Estimated by a model fitted to DFT

* GaInO$_4$Zn [P2/m], Re at the Ga position adjacent to Mg at the In position, ordered arrangement of the alloy atoms: ML-estimated HSE06 hybrid DFT binding energy E$_b$ ($\mathrm{Mg_{In}}^{-}$ + $\mathrm{Re_{Ga}}^{3+}$ ⇌ ($\mathrm{Mg_{In}}$–$\mathrm{Re_{Ga}}$)$^{2+}$, energy cost of separating the pair) 0.93 eV
* wurtzite AlN [P63mc], Fe on Al's site next to interstitial Co: ML-estimated HSE06 hybrid DFT binding energy E$_b$ (neutral defects, energy cost of separating the pair) 2.47 eV
* wurtzite GaN [P63mc], Zr on Ga's site next to interstitial C: estimated HSE06 hybrid DFT binding energy E$_b$ (neutral defects, energy cost of separating the pair) 1.5 eV
* AsGa, interstitial Cl adjacent to Sb at the Ga position: surrogate HSE06 hybrid DFT binding energy E$_b$ (Fermi energy at mid-gap, energy cost of separating the pair) 0.69 eV
* AlAs, Zr at the Al position adjacent to Mn at the Al position: ML-predicted HSE06 hybrid DFT binding energy E$_b$ (Fermi energy at the valence band edge, energy cost of separating the pair) -0.07 eV
* 3C-SiC [F-43m], Au on C's site next to Cl on C's site: surrogate HSE06 hybrid DFT binding energy E$_b$ (neutral defects, energy cost of separating the pair) 3.6 eV
* OZn, Hf at the Zn position adjacent to Ag at the Zn position: ML-HSE06 hybrid DFT binding energy E$_b$ ($\mathrm{Ag_{Zn}}^{0}$ + $\mathrm{Hf_{Zn}}^{2+}$ ⇌ ($\mathrm{Ag_{Zn}}$–$\mathrm{Hf_{Zn}}$)$^{2+}$, energy cost of separating the pair) 0.25 eV
* diamond cubic Si [Fd-3m], Bi on Si's site next to interstitial Li: ML-estimated HSE06 hybrid DFT binding energy E$_b$ ($\mathrm{Bi_{Si}}^{0}$ + $\mathrm{Li_{i}}^{+}$ + e⁻ ⇌ ($\mathrm{Bi_{Si}}$–$\mathrm{Li_{i}}$)$^{0}$, energy cost of separating the pair) 0.18 eV
* monoclinic HfO2 [P21/c], interstitial Co next to interstitial Co: ML-HSE06 hybrid DFT binding energy E$_b$ ($\mathrm{Co_{i}}^{-}$ + $\mathrm{Co_{i}}^{-}$ ⇌ ($\mathrm{Co_{i}}$–$\mathrm{Co_{i}}$)$^{2-}$, energy cost of separating the pair) 0.43 eV
* bixbyite O$_3$Y$_2$, Zr at the Y position adjacent to S at the O position: ML-estimated HSE06 hybrid DFT binding energy E$_b$ ($\mathrm{S_{O}}^{0}$ + $\mathrm{Zr_{Y}}^{0}$ ⇌ ($\mathrm{S_{O}}$–$\mathrm{Zr_{Y}}$)$^{0}$, energy cost of separating the pair) 0.57 eV
* β-Ga$_2$O$_3$ [C2/m], interstitial Li adjacent to Ba at the Ga position: ML-predicted HSE06 hybrid DFT binding energy E$_b$ (neutral defects, energy cost of separating the pair) 3.65 eV
* 2H-MoS$_2$, Re at the Mo position adjacent to Mg at the Mo position: ML-predicted HSE06 hybrid DFT binding energy E$_b$ (neutral defects, energy cost of separating the pair) 1.4 eV